Estimates, from a fitted model

Table. ML-estimated average atomic volume [Å³].
Na2Sr2AlP3O12: 12.16
bromine(I) fluoride (No. 225): 22.0
MnV6H20C4S4O18 (No. 2): 10.04
K2CaAs4O12 (No. 82): 15.43
Sm0.19Nd0.81YO3: 14.86
Co2CuY: 15.36
LaHSO5: 12.01
Ho0.7Dy0.3H3O3: 8.78
NaYGe2O6: 13.16
C8H2Br4K2O6Pb: 17.59
CaMg2FeH8 (P-3m1): 9.03
H4PbI6 (No. 167): 30.4
Ga3As4: 22.5
In2N3Na2: 14.36
Pr3KSb5: 31.5
LaMgCaNbO6: 12.36
NiAgPO4: 11.27
As2CuMg2S8: 21.7
CaCo3Ge2HO9: 11.09
Hf5Si16Pd10: 15.23
BaLa2Si3O10: 14.04
NaCaP3O9: 12.75
K3In10C4Cl21: 27.2
CeFeGa: 19.54